Crystal  Symmetry  Case  Theory  Remark  Result
N₂H₄·H₂O  P3₁21, No. 152  -  ML-r2SCAN meta-GGA  -  high-frequency dielectric constant ε∞ (r2SCAN) 2.3
Pd8Cu2S  Immm  -  ML-r2SCAN meta-GGA  -  formation energy from the elements -0.1 eV atom⁻¹
IrSb on amorphous ZrO2  -  -  ML-r2SCAN meta-GGA  a learned potential made the glass; this method failed a lab check  effective work function 4.7 eV
Ga₀.₅In₀.₅As/In₀.₁₂₅Al₀.₆₂₅Ga₀.₂₅As₀.₄₃₇₅Sb₀.₅₆₂₅ heterojunction on InP(001)  -  -  ML-HSE06+SOC  this method failed a lab check  valence band offset ΔEv (positive if lower in In₀.₁₂₅Al₀.₆₂₅Ga₀.₂₅As₀.₄₃₇₅Sb₀.₅₆₂₅) -0.2 eV
K₂CeCu₂S₄  C2/m, No. 12  -  ML-r2SCAN meta-GGA  -  high-frequency dielectric constant 6.8
VMoRh₆  P4/mmm, No. 123  -  ML-r2SCAN meta-GGA  -  modulus of rigidity (G) 167 GPa
PdSn on AlGaN₂(0001̄)  -  -  ML-r2SCAN meta-GGA  -  areal energy density of the interface 2.2 J/m²
Sn₀.₁₂₅Ge₀.₈₇₅/Ge₀.₆₈₇₅Si₀.₃₁₂₅ heterojunction on Si(110)  -  -  ML-HSE06+SOC  this method failed a lab check  conduction band offset ΔEc (positive if lower in Ge₀.₈₇₅Sn₀.₁₂₅) 0.2 eV
Pb₃In  P4̄m2, No. 115  -  ML-r²SCAN+rVV10  -  modulus of rigidity (G) 9 GPa
Ba₆Ti₅Mn₃Ag₄O₂₁  P2₁/m, No. 11  temperature: 300  ML-r2SCAN meta-GGA  -  directionally averaged lattice thermal conductivity κl at 300 K for a monoisotopic composition (Peierls–Boltzmann equation, r2SCAN) 1.5 W/m-K
YPt₂(111) deposited on monoclinic ZrO₂(110)  -  -  ML-r²SCAN+rVV10  this method failed a lab check  separation work 2.2 J/m²
BaSr₄O₅  I4/m, No. 87  -  ML-r2SCAN meta-GGA  -  estimated band gap 3.3 eV